Estimates, from a fitted model

compound | ML-estimated energy of formation [eV/atom]
H15OsC15N7 0.07
Fe1 Rh3 (Pm-3m) -0.09
Ba2CuTc4MoO20 -1.9
H2 Hg1 0.26
SrFe6Ag3B7O22 -2.0
ZrTi2 (Fd-3m) -0.03
CeScFe4 -0.18
Fe3 Sn1 Ti2 -0.36
La4 O12 Zr3 -3.9
Mn3Al2Ge3O12 -2.4
Mo1 O1 -1.4
Ba2Nb2O7 -3.2
C3 Cs1 (I4/mcm) 0.12
H3 O6 Rb1 S2 -1.3
GdCoMg0.6Cd0.4 -0.22
Ba5 F1 P3 -1.6
B4 Mo1 Rh1 Y1 -0.64
Nd3 O8 Re1 -3.1
Br1 Sb1 Te1 -0.33
Br3 K2 Rb1 -2.0
Pd1 Te1 W1 -0.15
As1 Bi1 S4 -0.21
Li3 Y1 (Pm-3m) 0.04
S7 Ta2 Zn2 -1.0
Rb2NaSiF7 -3.4
AuBr4Cs5I6Pb -1.3
Na9 O5 (P21/c) -1.4
Br2 H4 Mg1 O2 -1.4
Ti0.6Ga1.4O3 -2.5
Br1 Dy1 Te1 -1.8
TbHgH12Cl3O7 -1.3
Ba6 O18 Pt4 Sn1 W1 -2.1